Within ML-r²SCAN+rVV10, amorphous N39C17Sc44 at 2.783 g/cm³ (remark: a learned potential made the glass) is found to have a modulus of elasticity of 215 GPa.
Pr3Si3Sn2Zn6 (P6_3/m, hexagonal) was studied in ML-HSE06 (remark: 4f levels left out), where its estimated VBM–CBM gap equals 0.00 eV.
The (112) face of Cu2O3Sr (I4_1/amd, tetragonal) (from the bulk band edges) was studied in ML-r²SCAN+U, where its ionisation energy equals 5.06 eV.
Within ML-r²SCAN+rVV10 with HSE06 band edges, the PbTe(110)/MgF2(100) interface is found to have a valence band offset Ev(PbTe) − Ev(MgF2) of 6.31 eV.
The neutral O vacancy in O5P2 (P4/n, tetragonal) (O-rich conditions) was studied in ML-r2SCAN, where its energy of formation equals 3.53 eV.
Within ML-r²SCAN+rVV10 with HSE06 band edges, R-3c Fe2O3(0001) on Pca21 ZrO2(110), fit 2 is found to have a valence band offset Ev(Fe2O3) − Ev(ZrO2) of 0.71 eV.
Within ML-r²SCAN+rVV10 with HSE06 band edges, the In(101)/Cu2O(111) (cuprite structure) interface is found to have an n-type barrier height of 0.85 eV.
Ag6Si5Zn3 (I-43m, cubic) was studied in ML-HSE06, where its estimated VBM–CBM gap equals 0.00 eV.